{"formula": "Ba3La2MoO9", "sg": "P-3m1", "case": "interstitial La, in the growth that favours it most", "xc": "ML-r2SCAN with HSE06 band edges", "remark": "further charges may be stable", "formation energy with Fermi level in mid gap [eV]": 0.2}